These calculated values have been blurred a little, so none is exact.

Within the approximate r²SCAN approximation, the unrelaxed work of adhesion for largely disordered Ti3Ni on amorphous HfO2 with 7 O/nm² between them (remark: a learned potential made the glass) takes the value 3.31 J/m^2.
Within the approximate r2SCAN+rVV10 approximation, the rigid work of separation for monolayer WSe2 on AuAl2(111) takes the value about 0.29 J/m^2.
Here the unrelaxed work of adhesion for Sc3Os on amorphous ZrO2 (remark: a learned potential made the glass) is given by approximate r²SCAN as about 4.4 J/m^2.
For the unrelaxed work of adhesion for Tc3Mo on amorphous SiO2 (remark: a learned potential made the glass), the approximate r²SCAN value is about 1.58 J/m^2.
For W(111)/single-layer α-In2Se3 (tetrahedral In down) (remark: the sheet didn't stay whole), approximate r2SCAN+rVV10 gives the rigid work of separation as 4.44 J/m^2.
